Rough figures, taken from calculations and perturbed at random

| crystal | symmetry | case | method | remark | result |
|---|---|---|---|---|---|
| α-Al2O3 | - | Ru atom at an interstitial site with charge +2 | approximate HSE06 | At the highest saddle the closed shell isn't the lowest electronic state | kinetic barrier to long-range diffusion (along [0 0 1]) 4.38 eV |
| Ge | Fd-3m | Ta on interstitial sites carrying total charge +1, diamond-cubic, unpaired electrons: 2 | approximate HSE06 | - | long-range migration barrier (in all three dimensions) 1.1 eV |
| AlN | P63mc | Sb interstitial, q = -1, wurtzite | approximate r2SCAN | r2SCAN's barrier changed by +0.52 eV from the smaller supercell to the larger, so it may not be converged in the cell's size | migration barrier (within the (0 0 1) plane) 1.81 eV |
| BN | F-43m | diffusing Pt interstitials in charge state 0, zinc-blende | approximate HSE06 | - | migration barrier (in all three dimensions) 4.05 eV |